Estimates for ideal, clean interfaces

{"formula": "cubic Y2Ti2O7(110)/tetragonal ZrGeO4(001) junction", "xc": "surrogate r2SCAN+rVV10", "interfacial work of separation [J/m²]": 0.85}
{"formula": "P6/mmm LaCu2(0001) on Pm-3m FeRh(100)", "xc": "surrogate r2SCAN+rVV10", "interfacial work of separation [J/m²]": 3.62}
{"formula": "P-3m1 Ag2F(10-10) on P63/mmc LaSeF(10-10)", "xc": "surrogate r2SCAN+rVV10", "remark": "this method failed a lab check: work of separation", "interfacial work of separation [J/m²]": 1.02}
{"formula": "R-3m RbTbS2(10-14) on Fm-3m SnTe(110)", "xc": "surrogate r2SCAN+rVV10", "interfacial work of separation [J/m²]": 0.41}
{"formula": "orthorhombic WTe2(001)/tetragonal Mo3B2(110) junction", "xc": "surrogate r2SCAN+rVV10", "interfacial work of separation [J/m²]": 1.59}
{"formula": "CuZn(110)/TaB(101) stack", "xc": "surrogate r2SCAN+rVV10", "remark": "this method has passed no lab check, and failed one on pairs that react", "interfacial work of separation [J/m²]": 3.34}
{"formula": "tetragonal CoPt(100)/triclinic Mg2V2O7(001) junction", "xc": "surrogate r2SCAN+rVV10", "remark": "this method failed a lab check: work of separation", "interfacial work of separation [J/m²]": 1.39}
{"formula": "cubic LuMg(110)/rhombohedral Ni3Se2(01-12) junction", "xc": "surrogate r2SCAN+rVV10", "interfacial work of separation [J/m²]": 2.75}
{"formula": "cubic LaRu2(111)/cubic Rh(111) junction", "xc": "surrogate r2SCAN+rVV10", "interfacial work of separation [J/m²]": 3.65}
{"formula": "hexagonal GaN(10-10)/orthorhombic KAuO2(011) junction", "xc": "surrogate r2SCAN+rVV10", "interfacial work of separation [J/m²]": 1.18}
{"formula": "cubic HoTl(111)/hexagonal Ni3N(0001) junction", "xc": "surrogate r2SCAN+rVV10", "interfacial work of separation [J/m²]": 3.28}
{"formula": "Fm-3m Ag(100) on Fdd2 Y3Ge5(001)", "xc": "surrogate r2SCAN+rVV10", "interfacial work of separation [J/m²]": 2.13}
{"formula": "TiSi2(111) [Fddd]/tetragonal NbP(001) junction", "xc": "surrogate r2SCAN+rVV10", "interfacial work of separation [J/m²]": 3.68}
{"formula": "P63/mmc Ru(0001) on Fd-3m Si(111)", "xc": "surrogate r2SCAN+rVV10", "remark": "this method failed a lab check: work of separation", "interfacial work of separation [J/m²]": 4.28}
{"formula": "tetragonal Pt3Ge(101)/tetragonal NbTe4(100) junction", "xc": "surrogate r2SCAN+rVV10", "interfacial work of separation [J/m²]": 1.34}
{"formula": "cubic Mo(110)/rhombohedral KNdS2(10-14) junction", "xc": "surrogate r2SCAN+rVV10", "remark": "this method failed a lab check: work of separation", "interfacial work of separation [J/m²]": 1.39}